Output of a DFT surrogate for possibly hypothetical materials (not simulated directly)

Compound, Symmetry, Case, Method, Remark, Result
amorphous As24Ge17Ga59, -, -, ML-r2SCAN+D3, a learned potential made the glass, ΔEf -0.35 eV atom⁻¹
BaF₂, Pnma, "Pm_{Ba} center, Δμ at the growth limit of lowest defect ΔHf", ML-r2SCAN with HSE06 band edges, further charges may be stable, E_form (EF at midgap) -2.28 eV
SrEu7Ti12O32, Cm, -, ML-HSE06+D3, -, heat of formation -3.35 eV atom⁻¹
amorphous Se48Y28La13W11 oxide, -, -, ML-r2SCAN+rVV10, a learned potential made the glass, energy of formation -2.32 eV atom⁻¹
2L-WSe, -, -, ML-r2SCAN+rVV10, this method failed a lab check, ideal work of separation 0.389 J/m²
CuPd (110)/Ga-terminated Ti₂GaC (0001), -, -, ML-r2SCAN+rVV10, this method failed a lab check, work of separation W_sep 3.59 J/m²
LaGa₂Zn₂, I4/mmm, -, ML-r2SCAN meta-GGA, -, room-temperature resistivity 16.2 μΩ·cm
hexagonal perovskite Ba₃CeRu₂O₉, -, "(0001) surface plane, from the bulk band edges", ML-r2SCAN meta-GGA, -, E_vac − E_VBM 2.31 eV
amorphous SiO2/HfO2 with an oxide layer of 75% Sr and 25% Na, -, -, ML-r2SCAN meta-GGA, a learned potential made the glass; this method failed a lab check; the HfO2 is largely crystalline, Vt shift -1.323 V
cubic PtP₂ (100) on rhombohedral LiRhO₂ (101̄4), -, -, ML-r2SCAN+rVV10 with HSE06 band edges, -, valence band offset Ev(film) − Ev(substrate) 0.68 eV
glassy Nb₀.₄₆Si₀.₂Te₀.₂₂S₀.₁₂, -, -, ML-r2SCAN+rVV10, a learned potential made the glass, Young's modulus 83 GPa
glassy Ge₀.₂As₀.₁₄S₀.₆₆, -, -, ML-HSE06 hybrid DFT, a learned potential made the glass, estimated bandgap energy with band tails omitted 3.03 eV